Estimates, from a fitted model

For each compound: ML-estimated bulk modulus K [GPa]; ML-estimated Debye temperature Θ_D [K]; ML-estimated formation enthalpy [eV/atom]; ML-estimated shear modulus [GPa]; ML-estimated melting point [kelvin]
HoMn4Al8 | 105 494 -0.33 77 1500
Sr3Mg5MnSb6 | 39.9 246 -0.77 27 1400
Ga3Pt | 116 279 -0.47 44 900
HfCoBi | 134 284 -0.44 71 1700
Mn3.53Sn0.47 (P63/mmc, hexagonal) | 92 368 -0.03 60 1400
Ta2AlAu | 196 276 -0.26 78 1900
Mn0.94Hg0.06Te2 | 36.4 200 -0.41 23 1100
AlS | 31.9 323 -1.22 21 1400
Cr2SnC | 148 374 -0.08 64 1600
Na2ScMn5In | 53 299 -0.09 32 1100
MgB2H6S7 | 13.4 258 -0.55 7.5 510
LiNO2 | 25.7 359 -1.00 15 520
CoPO3 | 89 486 -2.03 47 1300
Pm-3m RbCoBr3 | 19.0 149 -1.28 8 780
Sr2GaS3Cl | 43.7 262 -1.99 21 1400
TbNi4Ge | 148 353 -0.52 61 1600
AlSiMo | 175 591 -0.44 120 2000
Zr2C | 138 397 -0.82 63 2500
Sb0.08Al0.92 | 73 386 -0.05 32 900
OsI4 | 14.8 108 -0.05 8 620
ordered Hf0.75Ti0.25Mn2 | 150 371 -0.24 90 1800
MnRe2 | 315 386 0.00 140 2400
Gd0.74Ca0.26MnO3 | 179 496 -2.90 80 2000
Sr0.03Ni0.97F2 | 114 457 -2.33 44 1500
Hg0.96Co0.04S | 41.4 142 -0.25 14 910
Ce2Si3Ni8 | 139 369 -0.62 64 1500
ScAl6NO13 | 160 759 -3.10 80 1700
Yb2Ge2S7 | 46.6 257 -1.25 22 1400
EuAl9Fe2 | 91 445 -0.32 60 1400
TlAg2S0.06Se1.94 | 37.3 128 -0.19 11 820
BaGa3Br11 | 13.2 130 -1.37 6.4 540
TaVBi2O8 | 96 301 -2.14 45 1400